Values estimated by a neural network for real and hypothetical materials (not first-principles results):

We ran ML-r2SCAN meta-GGA on VTa3 (No. 139) and found that its orientation-averaged linear expansion coefficient α(300 K) is 6.5 ×10⁻⁶ K⁻¹. When In17NMo2PdO36 (No. 1) is calculated with ML-r2SCAN meta-GGA, the modulus of elasticity in shear is 60 GPa.